Surrogate-model predictions

Within surrogate HSE06, the P_Hf-Cr_i complex in monoclinic HfO2 [P21/c] is found to have a binding energy associated with P_Hf(+1) + Cr_i(0) → P_Hf–Cr_i(+1) of 1.4 eV. Within ML-HSE06, a vacancy on the Zr sublattice as a nearest neighbour of C occupying one O site in monoclinic ZrO2 is found to have a binding energy (attraction positive) for C_O(-2) + v_Zr(-4) → C_O–v_Zr(-6) of -1.48 eV. Within ML-estimated HSE06, Ag on Al's site next to Si on Al's site in wurtzite AlN is found to have a complex binding energy for total charge +1 of 0.33 eV. Mn at an interstitial site next to a single Te atom replacing Si in diamond cubic Si [Fd-3m] was studied in ML-estimated HSE06, where its equilibrium binding energy at mid-gap equals 0.36 eV. Within surrogate HSE06, a complex of Sn replacing a Si atom and an extra, interstitial Ni atom in HfSiO4 [I41/amd] is found to have a charge-conserving binding energy for Sn_Si(0) + Ni_i(+2) → Sn_Si–Ni_i(+2) of 0.25 eV. Within surrogate HSE06, a complex of barium replacing an indium atom and interstitial potassium in crystalline InGaZnO4, with Ga and Zn ordered in rows is found to have an equilibrium binding energy at the conduction band's bottom of 0.53 eV. Ga on Al's site next to Se on O's site in α-Al2O3 was studied in ML-estimated HSE06 (remark: shallow levels aren't counted), where its +2/+1 charge-state transition energy above the VBM equals 1.36 eV. Within ML-predicted HSE06, Pt on the C site beside Pd substituting for Si in beta-SiC (remark: shallow levels aren't counted) is found to have a 0/-1 ionization level above the VBM of 1.82 eV.